Values estimated by a neural network for materials that may not exist (not first-principles results)

At the ML-DFT-r2SCAN level, La4Al2Zn6Ga4Cu5 [Cmmm] shows a shear elastic modulus of 45.5 GPa.
According to ML-DFT-r2SCAN, GaGdO3 [P21/c] has a shear elastic modulus of 59 GPa.
At the ML-DFT-r2SCAN level, YZrGe3 [Pbcm] shows a shear elastic modulus of 63 GPa.
At the ML-r2SCAN+rVV10 level, Rb2CaNb3Cl21 [C2/c] shows a shear elastic modulus of 6.1 GPa.